Estimates, from a fitted model

For each compound: ML-estimated formation enthalpy per atom [eV/atom]; ML-estimated highest optical mode frequency [cm-1]
KBrO2F2 = -1.14 740
Cs2Mo3S10 = -0.80 530
Cu0.8Ba0.2AsO5.5H4 = -1.24 2800
Ge0.03Sn0.97O2 (P42/mnm) = -1.99 790
AsGeO4 = -1.65 940
MnMg = 0.01 290
Tb4B3H3O12 = -3.01 2400
HoSeF = -3.13 340
CsTaO3 = -2.87 640
K2Co3H8Se4O16 = -1.18 1900
BaCu2Sn2 = -0.39 170
Hf5Si3 = -0.85 390
Ta2.4Sb1.6 = -0.22 220
ZrCuCSO7 = -1.94 1600
CaLa2In2O7 = -2.93 660
Zn6N5 = 0.02 660
Mg4Pr2B4O13 = -3.17 1300
AgSbO5 = -0.61 850
DyEu2I7 = -1.76 140
LiIr2 = -0.11 330
LiNbTe3 = -0.66 310
Ta2Se9 = -0.51 280
InCl3 = -1.40 310
Al3Ni = -0.41 400